These calculated values have been blurred a little, so none is exact

| Formula | Space group | Case | Theory | Remark | Result |
|---|---|---|---|---|---|
| beta-gallium(III) oxide | C2/m, #12 | defect pair of an oxygen vacancy defect and a substitutional titanium impurity at the gallium site | approximate HSE06 | - | complex binding energy for neutral defects (positive if bound) -0.08 eV |
| zinc-blende InP | F-43m | Be on In's site next to interstitial H | approximate HSE06 | - | complex binding energy for $\mathrm{Be_{In}}^{-}$ + $\mathrm{H_{i}}^{+}$ ⇌ ($\mathrm{Be_{In}}$-$\mathrm{H_{i}}$)$^{0}$ (positive if bound) 0.84 eV |
| m-hafnia | - | defect pair of fluorine in an interstitial position and a substitutional calcium impurity at the hafnium site | approximate HSE06 | Ca_Hf–F_i(-1) can rearrange into a lower defect; the host may rearrange around Ca_Hf–F_i(-1); Ca_Hf–F_i can rearrange into a lower defect; the host may rearrange around Ca_Hf(0); F_i(+1) can rearrange into a lower defect; F_i can rearrange into a lower defect | complex binding energy for Fermi level at the host's own trapped hole's level (positive if bound) 0.35 eV |
| ordered Hf$_{0.5}$Zr$_{0.5}$O$_2$ | Pc, #7 | defect pair of a substitutional magnesium impurity at the hafnium site and a substitutional lanthanum impurity at the zirconium site, alloy with ordered site occupancy | approximate HSE06 | the host may rearrange around La_Zr–Mg_Hf(+2); the host may rearrange around La_Zr(+2); the host may rearrange around Mg_Hf(+1); a lower state of Mg_Hf(+1) may be missing | complex binding energy for Fermi level at the host's own trapped hole's level (positive if bound) 1.02 eV |